Properties predicted by machine learning for known or invented materials (not calculations):

Calculations on PdHg2Rb2Br8 (C2) with ML-r2SCAN+rVV10 yield an elastic modulus of 17 GPa.

Calculations on Be2CuSb2 (P-3m1) with ML-r2SCAN+rVV10 yield an elastic modulus of 54 GPa.

With ML-r2SCAN+rVV10, we obtain for Ge2BP (I-42d) an elastic modulus of 223 GPa.

Calculations on Mo3ZrCl2O7 (P21/c) with ML-r2SCAN+rVV10 yield an elastic modulus of 114 GPa.

With ML-r²SCAN, we obtain for Ag2C2S5 (P1) an elastic modulus of 16 GPa.

Calculations on C20H14CuO10 (P-1) with ML-r2SCAN+rVV10 yield an elastic modulus of 24 GPa.

With ML-PBEsol, we obtain for Zn2LaGe2 (P-3m1) an elastic modulus of 73 GPa.

Calculations on Sn15CrTe16 (Im-3m) with ML-r2SCAN+rVV10 yield an elastic modulus of 69 GPa.

Calculations on Zn2Ru10C3S3O10 (I41/amd) with ML-r²SCAN yield an elastic modulus of 193 GPa.

With ML-r²SCAN, we obtain for Ir5Ag (Cmmm) an elastic modulus of 386 GPa.

With ML-r2SCAN+rVV10, we obtain for AcSI (Pnma) an elastic modulus of 51 GPa.

With ML-r2SCAN+U, we obtain for AlCoF4 (Cmmm) an elastic modulus of 124 GPa.